Q: What does ML-DFT-HSE06 give for a hydrogen interstitial (H$_{i}$) in NaAuI$_4$O$_{12}$ in No. 1 (remark: further charges may be stable)?
A: The (0/−1) CTL above the VBM is 3.00 eV.